Estimated by a model fitted to DFT

Crystal; Theory; Remark; Result
TaSi2(0001)/Ni(111) interface; ML-estimated r²SCAN+rVV10; this method has passed no lab check, and failed one on pairs that react; work of interfacial separation per unit area 4.71 J m⁻²
Cu(111) on TiSi2(010) (C49 structure); ML-estimated r²SCAN+rVV10; this method has passed no lab check, and failed one on pairs that react; work of interfacial separation per unit area 3.13 J m⁻²
Ho(10-11) [P63/mmc] on top of VN(100) [Fm-3m]; ML-estimated r²SCAN+rVV10; -; interface separation energy 2.75 J m⁻²
P21/m PbTi3O7(100) on Pnma GdScO3(100); ML-estimated r²SCAN+rVV10; -; interface separation energy 1.66 J m⁻²
Fm-3m CeO2(110) on P21/m HfSe3(001); ML-estimated r²SCAN+rVV10; -; interface separation energy 0.5 J m⁻²
R-3m CaUO4(01-12) on I4/mmm K2MgH4(001); ML-estimated r²SCAN+rVV10; -; interface separation energy 0.44 J m⁻²
Fm-3m PbSe(111) on Fm-3m PbF2(111); ML-estimated r²SCAN+rVV10; -; interface separation energy 0.34 J m⁻²
Fd-3m SrPd2(111) on Pnnm FeP2(001); ML-estimated r²SCAN+rVV10; this method failed a lab check: work of separation; interface separation energy 2.44 J m⁻²